Values estimated by a neural network for real and hypothetical materials (not simulated directly).

| formula | space group | system | functional | remark | result |
|---|---|---|---|---|---|
| P-6m2 MoP(0001) on P63/mmc SrCuAs(11-20) | - | - | ML-r²SCAN+rVV10 with HSE06 band edges | this method failed a lab check | Schottky barrier Φ_n 0.39 eV |
| rhombohedral TlIn3(BO3)4 | R-3 | - | ML-r²SCAN+rVV10 | - | modulus of rigidity (G) 68 GPa |
| triclinic MgGe2O5 | P-1 | point defect N_O | ML-HSE06 | further charges may be stable | transition level ε(+/0) measured from the VBM 1.70 eV |
| Ce2O(AsO4)2 | Cmce | - | ML-HSE06 | - | estimated band gap 3.84 eV |
| a-Si0.8La0.2O1.222N0.452 | - | - | ML-HSE06 | a learned potential made the glass | estimated E_g (with band tails) 4.55 eV |
| tetragonal Sn (tin) | I41/amd | dilute Ti solute | ML-r²SCAN | - | enthalpy of solution from the pure element 0.63 eV |
| interface of In0.0625Ga0.9375As with AlAs0.8125P0.1875, strained to InP (001) | - | - | ML-HSE06+SOC | this method failed a lab check | CBM of AlAs0.8125P0.1875 relative to In0.0625Ga0.9375As 0.35 eV |
| ReO3-type scandium fluoride | - | point defect Mn_Sc | ML-HSE06 | further charges may be stable | transition level ε(+/0) measured from the VBM 2.83 eV |
| Ca3TeSO | C2 | at 300 K | ML-r²SCAN+rVV10 | - | lattice thermal conductivity κ_l in the absence of isotopic disorder 2.67 W m-1 K-1 |
| a-(HfO2)0.833(Al2O3)0.111(ZrO2)0.056 | - | - | ML-r²SCAN | a learned potential made the glass | zero-frequency dielectric constant 17.6 |
| LaPd2SnSb | P21/m | - | ML-r²SCAN | - | Drude plasma frequency 4.32 eV |
| rhombohedral LiSrPbReO6 | R3 | - | ML-r²SCAN | without LO-TO splitting | highest phonon wavenumber at q = 0 (without LO–TO splitting) 849 cm^-1 |
| a-(SiO2)0.837(La2O3)0.14(B2O3)0.023 | - | - | ML-r²SCAN with HSE06's shift | a learned potential made the glass; this method failed a lab check | estimated Tauc band gap 6.56 eV |
| interface of In0.3125Al0.1875Ga0.5N with In0.0625Ga0.9375N, strained to ZnO (0001) | - | - | ML-HSE06+SOC | this method failed a lab check | VBM of In0.3125Al0.1875Ga0.5N relative to In0.0625Ga0.9375N 0.10 eV |
| orthorhombic Ba2CuF6 | Cmce | - | ML-r²SCAN and HSE06 | - | ε_∞ 2.41 |
| monoclinic C17H12N2O3 | Cm | for T = 300 K | ML-r²SCAN | - | lattice thermal conductivity κ_l in the absence of isotopic disorder 1.61 W m-1 K-1 |
| Gd2Bi2O7 | P21 | (101) surface | ML-r²SCAN | - | ionization energy 5.35 eV |
| TlSiFe2Cl8 | P1 | - | ML-r²SCAN+U+rVV10 | - | electron effective mass 23.6 m₀ |
| rhombohedral Ru4CuSi3(01-12) surface | R3 | - | ML-r²SCAN | - | γ_surf 2.28 J m-2 |
| crystalline Zn3Ru in contact with a-HfO2 | - | - | ML-r²SCAN | a learned potential made the glass; this method failed a lab check | eWF 4.12 eV |
| a-(SnO2)0.458(In2O3)0.205(ZrO2)0.253(HfO2)0.084 | - | - | ML-r²SCAN+rVV10 | a learned potential made the glass | volumetric mass density 6.64 g/cm^3 |
| Ag with Zn in solid solution (500 K) | - | - | ML-r²SCAN | - | GB segregation free energy -0.14 eV |
| monoclinic Ti3C4(001) surface | C2/m | - | ML-r²SCAN | - | γ_surf 1.77 J m-2 |
| tetragonal FrUSe2F | I4/mmm | - | ML-HSE06 | - | estimated band gap 2.11 eV |
| rhombohedral CsAsSe3(10-11) surface | R3m | - | ML-RPBE | - | CH3 adsorption energy (RPBE) 1.17 eV |
| Hf(0001) in contact with α-cristobalite-type SiO2(111) | - | - | ML-r²SCAN+rVV10 | this method failed a lab check | ideal work of separation 1.91 J m-2 |
| tetragonal YCu6In2 | P4/mmm | - | ML-r²SCAN | - | modulus of rigidity (G) 29.8 GPa |
| YTiAl3Ru3 | I4/mmm | - | ML-GGA-PBEsol | - | resistivity ρ at 300 K 24.2 μΩ-cm |
| amorphous Ta50Hf28Ge22 oxide | - | - | ML-r²SCAN+rVV10 | a learned potential made the glass | Young modulus 94 GPa |
| a-Mg0.65Si0.35O0.675N0.45 | - | - | an ML model of a learned potential | - | volumetric mass density 2.86 g/cm^3 |
| tetragonal MnRh5Ir2 | I4/mmm | - | ML-r²SCAN | - | bulk elastic modulus 272 GPa |
| a-La72C16H12 (at.%, 2.381 g/cc) | - | - | ML-r²SCAN+rVV10 | a learned potential made the glass | per-atom formation energy -0.06 eV/atom |